A machine-learned model estimated all of the following values to approximate the stated functional; they are not calculations or measurements. Some random noise has been added.

With exchange and correlation described by estimated r2SCAN, the segregation energy per dopant atom for the Se-on-Si substitution at the interface of Pd (fcc) on Si(110) (remark: an idealized interface) is about -2.4 eV.
[estimated r2SCAN] The energy of segregation (dopant at the optimal interface site minus dopant in the semiconductor) for substitutional Zn where Ta2Ni meets Si(111) (remark: an idealized interface) is about -2.03 eV.
Note that the estimated r2SCAN minimum segregation energy (interface minus semiconductor interior, at the most favourable site) for substitutional Ga at the Os/Ge(111) interface (remark: an idealized interface) is about -0.5 eV.
For a system consisting of Ru at an interstitial site at the interface of RhSi (FeSi type) on Si(001) (remark: an idealized interface), the estimated r2SCAN segregation energy (best interface site versus semiconductor bulk, negative values favour pile-up) is -3.40 eV.
Note on As on the Si sublattice at the interface of amorphous Si0.9Ge0.1O2 on Si(001) (remark: an idealized interface; a learned potential made the glass): segregation energy with estimated r2SCAN is -0.7 eV.
The estimated HSE06 prediction for the binding energy (energy released when two neutral defects form a neutral pair) of a single Sc interstitial and one Te atom in place of a host O atom side by side in Al2O3 (R-3c) is 1.14 eV.
The predicted segregation energy (energy change on moving the dopant from inside the semiconductor to its most stable interface site) for Er5Si3 (Mn5Si3 type) on Ge(111) with the Ni_i defect at the interface (remark: an idealized interface), using estimated r2SCAN, is -1.86 eV.
